Surrogate-model predictions

Crystal  Theory  Work of interfacial separation [J m⁻²]
I4/mmm TiH2(112) on Im-3m Li(100)  surrogate r2SCAN+rVV10  1.3
AlAs(110) (F-43m)/Li3NbO4(110) (I-43m) interface  surrogate r2SCAN+rVV10  0.8